A machine-learned model estimated all of the following values to approximate the stated functional; they are not calculations or measurements. Some random noise has been added.

As for the nearest-neighbour configuration of Na occupying one In site and interstitial Al in In2O3 (Ia-3), the binding energy (neutral pair relative to its separate neutral parts, positive if bound) with ML-estimated HSE06 comes out at 5.14 eV.
We consider the first-neighbour pair formed by the Bi_C substitutional defect and an interstitial Mn atom in 4H-SiC, for which the ML-estimated HSE06 neutral-pair binding energy (positive when the pair is more stable than its separate neutral parts) is 0.1 eV.
Method: ML-estimated HSE06; property: binding energy (neutral pair relative to its separate neutral parts, positive if bound); structure: a single Zn atom replacing C in the first coordination shell of a substitutional Re atom in diamond; value: 1.6 eV.
Modelling the W interstitial with Mg at a site normally held by Al as its nearest neighbour in Al2O3 (R-3c) with ML-estimated HSE06, one finds that the neutral-pair binding energy (positive when the pair is more stable than its separate neutral parts) is 6.6 eV.
At the ML-estimated HSE06 level, the pairing energy (isolated neutral defects minus neutral pair, positive if bound) for a complex of an extra Co atom between lattice sites and substitutional Se on the Sb site at nearest-neighbour separation in GaSb (F-43m) is 0.4 eV.
According to ML-estimated HSE06, the pair stabilization energy (energy saved by combining two neutral defects into a neutral complex) for one N atom in place of a host C atom paired with the As-on-C substitution at nearest-neighbour distance in 4H-SiC equals 1.5 eV.
For MgO containing Ti at an interstitial site and F on the O sublattice as nearest neighbours, the ML-estimated HSE06 defect binding energy (pair and separate parts all uncharged, positive means bound) is 0.3 eV.
Checked the ML-estimated HSE06 pair binding strength (energy by which the neutral pair lies below its separate neutral constituents) for W at an interstitial site immediately neighbouring one Pd atom in place of a host Sn atom in SnO and got 1.23 eV.
ML-estimated HSE06 predicts the binding energy (cost of moving the two defects far apart, all species neutral) for a complex of As on the C sublattice and the Na-on-Si substitution at nearest-neighbour separation in SiC (P63mc) to be 3.3 eV.
Using ML-estimated HSE06, we find that the neutral-pair binding energy for the first-neighbour pair formed by the Fe_Mo substitutional defect and substitutional In on the Mo site in bulk 2H-MoS2 is about 0.6 eV.
Turning to the Be-on-Ti substitution paired with Zr substituting for Ti at nearest-neighbour distance in SrTiO3 (I4/mcm), the ML-estimated HSE06 neutral-pair binding energy amounts to 0.2 eV.
According to ML-estimated HSE06, the neutral complex binding energy for the Ti_i defect captured by a vacant N site in Si2N2O equals 3.44 eV.
For a pair of adjacent defects in SiC (P63mc) comprising substitutional N on the C site and a single O interstitial, we find the ML-estimated HSE06 pair binding energy (neutral charge states, negative if unbound) to be about 2.5 eV.
For the H_O substitutional defect and Te on the O sublattice in adjacent positions in the SnO lattice, the association energy (energy released on pairing, with all species neutral) at the ML-estimated HSE06 level of theory is about 0.4 eV.
We consider substitutional Ge on the Si site paired with Cd on the Si sublattice at nearest-neighbour distance in ZrSiO4 (I41/amd), for which the ML-estimated HSE06 binding energy (neutral pair relative to its separate neutral parts, positive if bound) is about 0.4 eV.
For MgO with the Fe interstitial sitting right next to substitutional B on the Mg site, ML-estimated HSE06 gives the pairing energy (isolated neutral defects minus neutral pair, positive if bound) as 5.85 eV.
In the case of Zr substituting for Cu adjacent to an empty O lattice site in cuprite Cu2O, the pair stabilization energy (energy saved by combining two neutral defects into a neutral complex) from ML-estimated HSE06 is about 0.3 eV.
Property: neutral complex binding energy; system: Si occupying one Al site and interstitial Ni side by side in θ-Al2O3; ML-estimated HSE06 value: 0.7 eV.
